ML estimates for real and hypothetical materials (not simulated directly):

When Mg3MoO6 [R3] is calculated with ML-DFT (r2SCAN), the m<sub>h</sub>* is 3.3 mₑ.
When Cs<sub>2</sub>HfTe<sub>3</sub> [Cmcm, #63] is calculated with ML-r2SCAN+rVV10, the m<sub>h</sub>* is 0.51 mₑ.
We ran ML-r2SCAN+rVV10 on C<sub>4</sub>H<sub>12</sub>Cl<sub>4</sub>S<sub>2</sub>Ge [P2<sub>1</sub>/c, #14] and found that its m<sub>h</sub>* is 5.1 mₑ.
We ran ML-r2SCAN+U on V<sub>6</sub>CuAg<sub>3</sub>O<sub>12</sub> [I2<sub>1</sub>2<sub>1</sub>2<sub>1</sub>, #24] and found that its m<sub>h</sub>* is 5.7 mₑ.